Estimates, from a fitted model

compound | ML-estimated band gap [eV]
TlP0.3Ru0.7O3 is 1.2
HgTe0.2O0.8 is 1.1
AsRuO4 is 1.2
Cs3P is 1.1
NiC5IO5 is 3.2
SmRbCs2Br6 is 5.0
Cs2CdSi3Se8 is 2.8
Zr6NdRb3O15 is 5.0